These calculated values have been blurred a little, so none is exact.

As for an AlBa gate on a-ZrO2 (remark: a learned potential made the glass), the work of separation W_sep without relaxation with approximate r2SCAN meta-GGA comes out at 2.25 J m-2.
For a pair made of an Al-for-Sn substitution and an Al-for-Sn substitution (AlSn–AlSn) in rutile tin dioxide, we find the approximate HSE06 hybrid DFT binding energy (positive means attraction) for Fermi level at the valence band maximum to be 0.56 eV.
Applied to Hf interstitial migration in GaSb (gallium antimonide) (charge state +1, unpaired electrons: 3) (remark: If the spin changes on the way, to 1 unpaired electrons, the barrier in r2SCAN could be as low as 1.19 eV), approximate HSE06 hybrid DFT gives the migration barrier for 3D diffusion as about 1.43 eV.
The binding energy (positive means attraction) for Nb_Hf (q = +1) + O_i (q = 0) → (Nb_Hf–O_i) (q = +1) for Nb on Hf's site next to interstitial O in monoclinic HfO2 (P21/c) (remark: Nb_Hf–O_i(+1) is lower with its parts further apart), according to approximate HSE06 hybrid DFT, is about -0.1 eV.
Evaluating the Arrhenius activation energy for diffusion for Si migration by the vacancy mechanism in Al (Fm-3m, fcc, on Al's site, paired with a vacancy of Al) with approximate r2SCAN meta-GGA gives 1.87 eV.
The entry for P21/c Ba2TiO4(10-1) on F-43m ZnTe(110) records the approximate r2SCAN+rVV10 with HSE06 band edges band offset VBM(Ba2TiO4) − VBM(ZnTe) as about -2.43 eV.
Note on the 2D heterostructure molybdenum ditelluride/WTeS: band offset CBM(MoTe2) − CBM(WTeS) with approximate r2SCAN+rVV10 with HSE06 band edges is 0.6 eV.
When substitutional P on Si site 1 (4 Si neighbors) in layer 4 of the a-Ni0.50(Si,Ge)0.50/Si0.5Ge0.5 contact (sample 3) is treated with approximate r2SCAN (VASP, relaxed, k points: 4), the bulk-to-site segregation energy is about -0.6 eV.
For diffusion of the Cl_Se-V_Se complex in bulk 2H-tungsten diselenide (charge state +1), we find the approximate r2SCAN meta-GGA maximum saddle-point energy of jumps in which the solute moves to be 3.10 eV.
For In0.4375Ga0.5625Sb/In0.0625Al0.9375Sb on In0.3125Al0.6875Sb(001), we find the approximate HSE06 with spin–orbit coupling band offset VBM(In0.4375Ga0.5625Sb) − VBM(In0.0625Al0.9375Sb) to be 0.4 eV.
According to approximate HSE06 hybrid DFT, the ΔE_m for migration in the (0 0 1) plane for K interstitial migration in GaN (gallium nitride) (charge state +1) equals about 0.78 eV.
For diffusion of the Ni_Ru-V_Ru complex in Ru (ruthenium), the maximum saddle-point energy of jumps in which the solute moves at the approximate r2SCAN meta-GGA level of theory is about 1.90 eV.
